ML estimates

Calculations on K2MnNb6Sn3Cl24 (P-1) with ML-r2SCAN+U shifted to the HSE06 gap yield a threshold energy for direct absorption of 1 per micrometer of 1.65 eV.